## CaHf4As2 (Pnma), (410) surface
ML-RPBE results
RPBE adsorption energy of O: -3.4 eV

## Mg3Tl2Cd2SiSe8 (No. 139)
ML-r²SCAN+rVV10 results
formation energy per atom: -0.9 eV/atom

## Ga2AsP(100) [zincblende (110)]/PbBrF(001) interface
ML-r²SCAN+rVV10 with HSE06 band edges results
valence-band edge of the film above that of the substrate: 2.3 eV

## Au2(Se2O5)(SeO3)2 (C2/c), Ho on Au's site
ML-r²SCAN with HSE06 band edges results
remark: further charges may be stable; 4f levels left out
ε(0/+) − E_v: 0.6 eV

## ScInHfS5 (No. 186)
ML-r²SCAN+rVV10 and HSE06 results
optical permittivity ε_opt: 6.3

## non-crystalline Ge-As-Se (37 at.% As and 8 at.% Se, balance Ge)
ML-HSE06 results
remark: a learned potential made the glass
predicted bandgap without tail states: 1.5 eV

## non-crystalline Na-Si-Ti-O (cation ratio Na:Si:Ti = 76:22:2)
ML-r²SCAN+rVV10 results
remark: a learned potential made the glass
formation energy E_f: -2.4 eV/atom

## YInO3/LaGaxY1−xO3 (x = 0.25), coherently strained to (001)-oriented PbTiO3
an ML model of a dielectric-dependent hybrid+SOC results
remark: this method failed a lab check
valence-band edge of the first layer above that of the second layer: 0.2 eV

## H3Al(BO3)2 (P-1)
ML-r²SCAN results
modulus of rigidity (G): 33 GPa

## Sc2Zr2O7 (No. 227), (100) face
ML-r²SCAN results
γ_surf: 1.2 J/m^2

## amorphous Al53Si39Hf8 oxynitride with 21% N
ML-r²SCAN results
remark: a learned potential made the glass
static k value: 8

## In0.4375Al0.5625As/GaAs0.3125P0.6875 on InP(001)
ML-HSE06+SOC results
remark: this method failed a lab check
conduction-band edge of the second layer above that of the first layer: -0.2 eV